Learned estimates of DFT results for possibly hypothetical materials (not calculations):

non-crystalline Zn$_{0.44}$Te$_{0.38}$W$_{0.18}$O$_{1.74}$ by ML-r2SCAN+rVV10 (remark: a learned potential made the glass) => mass density (ρ) 5.8 g cm⁻³
tetragonal Al-Pt compound Al$_{4}$Pt$_{5}$ (I4/mmm, tetragonal) by ML-PBEsol => resistivity ρ at 300 K 13 micro-ohm cm
SrB2O(OH)6·2H2O (P-1), (011) surface, from the bulk band edges by ML-HSE06 => ionization potential (IP) 7.3 eV
orthorhombic CsPrMo$_{2}$O$_{8}$ (cesium praseodymium molybdenum oxide) (Pccm, orthorhombic) by ML-r2SCAN (remark: without LO-TO splitting) => highest phonon wavenumber at q = 0 (without LO–TO splitting) 959 cm^-1
tetragonal CuInTiTe$_{4}$ (copper indium titanium telluride) (I$\bar{4}$, tetragonal), (001) surface plane by ML-RPBE => ΔE_C (RPBE) 4.3 eV
monoclinic CaTa$_{2}$O$_{6}$ (calcium metatantalate) (C2/c, monoclinic) by ML-r2SCAN => lattice contribution to the thermal conductivity at 300 K (directional average, single isotope per element, r2SCAN + BTE) 5 W/(m K)
tetragonal NH$_{4}$AgMoS$_{4}$(110) surface (I$\bar{4}$, tetragonal), from the bulk band edges by ML-r2SCAN+rVV10 => ionization potential (IP) 6.0 eV
orthorhombic Ba$_{2}$Sc$_{2}$O$_{5}$ (barium scandium oxide) (Fmmm, orthorhombic), at T = 300 K by ML-r2SCAN => isotope-pure lattice thermal conductivity (LTC) 2.9 W/(m K)
non-crystalline HfZrMgO$_{x}$N$_{y}$ (Hf:Zr:Mg = 44:41:15, O:N = 54:46) by ML-r2SCAN+rVV10 (remark: a learned potential made the glass) => mass density (ρ) 7.3 g cm⁻³
cubic Y$_{12}$Pd$_{2}$Ru$_{2}$Pt$_{5}$Rh$_{11}$ (F$\bar{4}$3m, cubic) by ML-r2SCAN => plasma frequency 2.7 eV
monoclinic La$_{14}$AlZn$_{5}$Ga$_{27}$Pt$_{28}$ (P2/m, monoclinic) by ML-r2SCAN => formation energy from the elements -1.0 eV/atom
Ti2RuO6 (P1) by ML-r2SCAN => formation energy from the elements -2.6 eV/atom
non-crystalline In$_{11}$Se$_{22}$Te$_{67}$ by ML-r2SCAN+rVV10 (remark: a learned potential made the glass) => E 21 GPa
hexagonal W$_{8}$GaC$_{4}$ (tungsten gallium carbide) (P6$_{3}$mc, hexagonal), (21$\bar{3}$0) surface plane by ML-r2SCAN+rVV10 => WF 4.4 eV
Hf (0001)–sinoite-structured Si$_{2}$N$_{2}$O (110) interface by ML-r2SCAN+rVV10 (remark: this method failed a lab check) => work of separation (WoS) 2.9 J/m^2
trigonal Ca$_{2}$RuTiO$_{6}$ (calcium ruthenium titanium oxide) (P$\bar{3}$, trigonal) by ML-HSE06 => predicted band gap E$_{g}$ 1.0 eV
hexagonal Zn$_{2}$Ti$_{3}$N$_{2}$ (zinc titanium nitride) (P6$_{3}$/mmc, hexagonal) by ML-r2SCAN => shear modulus 90 GPa
a-Hf$_{59}$Ni$_{22}$P$_{9}$Ta$_{10}$ by ML-r2SCAN (remark: a learned potential made the glass) => formation energy -0.3 eV/atom
hexagonal Ba-Ti-Bi compound Ba$_{3}$TiBi$_{5}$ (P6$_{3}$/mcm, hexagonal) by ML-r2SCAN+rVV10 => formation energy from the elements -0.9 eV/atom
rhombohedral PdGa$_{8}$Ge$_{3}$AsTe$_{8}$ (R$\bar{3}$m, rhombohedral) by ML-r2SCAN => predicted band gap E$_{g}$ 0.0 eV
tetragonal CsGaSnTe$_{4}$ (cesium gallium tin telluride) (P4/n, tetragonal), (001) surface plane by ML-r2SCAN+rVV10 => ionization potential (IP) 4.3 eV
Ga-doped Ru at 650 K by ML-r2SCAN => grain boundary segregation free energy -0.5 eV
monoclinic Au-Sn compound Au$_{9}$Sn (C2/m, monoclinic) by ML-r2SCAN => formation energy from the elements 0.0 eV/atom
monoclinic TaNbO$_{4}$F$_{2}$ (P2$_{1}$, monoclinic) by ML-r2SCAN => effective hole mass 2.7 m0